# A fitted model's guesses for possibly hypothetical materials (not first-principles results)

When largely disordered CdNb on top of amorphous Al2O3 is calculated with ML-r2SCAN meta-GGA (remark: a learned potential made the glass; this method failed a lab check), the effective work function is 3.9 eV. When 1L Sb2Te3 on a Rh(100) electrode is calculated with ML-r2SCAN+rVV10 with HSE06 band edges (remark: this method failed a lab check), the ΦBn is -0.1 eV. When Hf5Sc4N2O13 in Iba2 (evaluated at temperature T = 300 K) is calculated with ML-r2SCAN meta-GGA, the isotopically pure κph is 7 W/m·K. We ran ML-r2SCAN with HSE06 band edges on an Ag3In/6H-SiC(000-1) Schottky junction (remark: this method failed a lab check) and found that its ΦBn is 2.5 eV. When YMo3S4 in P-1 is calculated with ML-r2SCAN meta-GGA, the hole effective mass mp* is 1.8 m₀. We ran ML-r2SCAN meta-GGA on CrB on Ga2AsP(110) and found that its specific interfacial energy is 2.1 J/m². We ran ML-r2SCAN meta-GGA on Nb3W on top of amorphous HfO2, with 4.5 O/nm² at the interface (remark: a learned potential made the glass) and found that its work of separation with slabs frozen at the interface geometry is 3.4 J/m². We ran ML-r2SCAN+rVV10 with HSE06 band edges on cubic SrTe(100)/cubic Si(110), lattice match 2 and found that its valence band lineup (SrTe measured from Si) is -0.9 eV. We ran ML-r2SCAN+rVV10 on AgSO4·3H2O in Cc and found that its ΔEf is -1.1 eV per atom. When Y2O3–GeO2–ZnO glass (31.6 mol% Y2O3, 50 mol% GeO2, 18.4 mol% ZnO) is calculated with ML-r2SCAN with HSE06's shift (remark: a learned potential made the glass; this method failed a lab check), the predicted Eg (Tauc) is 4.7 eV. When Ta0.36Hf0.33La0.31O1.35N0.45 glass is calculated with ML-r2SCAN with HSE06's shift (remark: a learned potential made the glass; this method failed a lab check), the predicted Eg (Tauc) is 3.7 eV. We ran ML-r2SCAN+rVV10 with HSE06 band edges on orthorhombic InI(111)/chalcopyrite CuAlTe2(110) and found that its valence band lineup (InI measured from CuAlTe2) is -0.2 eV. When Ge15H14N3O2Cu in P-1 is calculated with ML-r2SCAN+rVV10, the hole effective mass mp* is 2.0 m₀. When Ag2In2Te3S in C2 is calculated with ML-HSE06+D3, the predicted band gap is 1.1 eV. We ran ML-r2SCAN with HSE06 band edges on a Fe/N-terminated diamond(110) Schottky junction (remark: this method failed a lab check) and found that its ΦBn is 2.5 eV. When B2 PrMg(100)/monoclinic HfS3(001) is calculated with ML-r2SCAN+rVV10 with HSE06 band edges (remark: this method failed a lab check; 4f levels left out), the ΦBn is 0.0 eV. We ran ML-r2SCAN meta-GGA on the V2WAl (100) surface in P4/mmm and found that its work function is 3.9 eV. When Li3Hf3Bi3TeS14 in Imma is calculated with ML-r2SCAN, averaged at 300 K, over all directions, the direction-averaged hole mass is 0.9 m₀. We ran ML-r2SCAN+rVV10 with HSE06 band edges on cubic ZrB12(100)/hexagonal BaAgP(11-20) (remark: this method failed a lab check) and found that its ΦBn is 0.3 eV. We ran ML-HSE06 on a learned potential's paths on Li migration by the vacancy mechanism in RbLiBaBr4 in Imma (charge: 1, path: the easiest) and found that its migration energy is 0.3 eV. We ran ML-r2SCAN meta-GGA on the KY(CO3)2 (-121) surface in P-1 and found that its surface energy σ is 0.5 J/m². We ran ML-r2SCAN meta-GGA on Y3ScAu4 in Amm2 and found that its plasma energy ħω_p is 3.6 eV. We ran ML-r2SCAN meta-GGA on an amorphous SiO2/HfO2 stack with an oxide layer whose cations are 75% ytterbium and 25% samarium (remark: a learned potential made the glass; this method failed a lab check; the HfO2 is largely crystalline) and found that its threshold voltage shift is -0.32 V. We ran ML-HSE06 hybrid DFT on Ba5CaMn2Nb2O12 in P-4 and found that its predicted band gap is 1.5 eV. We ran an ML model of a dielectric-dependent hybrid + SOC on the NaSbO3–LaScO3 heterointerface on a (001) SrTiO3 substrate (remark: this method failed a lab check) and found that its valence band lineup (NaSbO3 measured from LaScO3) is -0.9 eV. We ran ML-r2SCAN+rVV10 on TlBi5Te8 in C2/m and found that its predicted band gap is 0.8 eV. When trigonal MgI2(0001) covered by cubic LaS(100) is calculated with ML-r2SCAN+rVV10 (remark: this method failed a lab check), the ideal work of separation is 0.3 J/m². We ran ML-r2SCAN meta-GGA on the carbon–nitrogen anti-site defect pair in Ti2(CN2)N2 in P-3m1 (charge: 0) and found that its antisite pair formation energy (nearby sites) is 2.5 eV. When Hg3CdZn4S8 in P-4 is calculated with ML-G0W0 with spin-orbit coupling, the predicted band gap is 1.9 eV. When a neutral vacant N site (VN) in CoAu2N3 in P-4m2 (in the nitrogen-rich limit) is calculated with ML-r2SCAN meta-GGA, the ΔEf is 0.2 eV. When In0.125Ga0.875As0.25Sb0.75/Hg0.4375Mg0.5625S0.1875Se0.8125 on InP(001) is calculated with ML-HSE06 + SOC (remark: this method failed a lab check), the conduction band lineup (Hg0.4375Mg0.5625S0.1875Se0.8125 measured from In0.125Ga0.875As0.25Sb0.75) is -0.5 eV. When the LaCoNi2 (0001) surface in R-3m is calculated with an ML model of the study of adsorption in HSE06 (starting from r2SCAN's structures), the HSE06 adsorption energy of OH is -2.0 eV.